All results below come from a machine-learned surrogate that estimates what the named method would give; none is a calculation or measurement. Some random noise has been added.

We consider a single tin atom replacing Ge at the interface that Ge(100) forms with Er3Si5 (remark: an idealized interface), for which the ML-estimated r2SCAN bulk-to-interface segregation energy is -0.4 eV.
For the work of adhesion (energy per area to part the interface into relaxed surfaces, leaving the impurity where the energy is lower) of the Cu(001)/N-terminated tungsten carbide-structured TaN(0001) junction incorporating 5.8 atoms/nm² of boron (remark: this method has passed no lab check, and failed one on pairs that react), ML-estimated r2SCAN+rVV10 yields about 2.0 J m-2.
The ML-estimated HSE06 prediction for the E_bind (energy released on pairing) for neutral pair from neutral constituents of interstitial H next to interstitial Li in diamond cubic Si (Fd-3m) is 0.57 eV.
The stepwise interstitial binding energy that ML-estimated HSE06 assigns to a vacant site bordered by two Be in substitutional positions in silicon after capturing cobalt at an interstitial site (remark: all defects neutral) is about 2.4 eV.
Based on ML-estimated HSE06, the binding energy for neutral pair from neutral constituents (positive means attraction) for a vacancy–Sc defect pair (V_Se–Sc_W) in 2H-WSe2 (P63/mmc, #194) is estimated at 0.92 eV.
